Rough figures, taken from calculations and perturbed at random

According to approximate HSE06, an oxygen self-interstitial complexed with an oxygen self-interstitial in monoclinic hafnium oxide (remark: O_i–O_i(-4) may not be converged) has a binding energy ((O$_{\mathrm{i}}$-O$_{\mathrm{i}}$)$^{4-}$ from O$_{\mathrm{i}}^{2-}$ + O$_{\mathrm{i}}^{2-}$, energy cost of separating the pair) of -0.66 eV.